Output of a DFT surrogate for materials that may not exist.

## Nb5 Ta2 W1 (space group I4/mmm)
ML-r²SCAN results
absorptive part of the interband relative permittivity at 0.75 eV: 16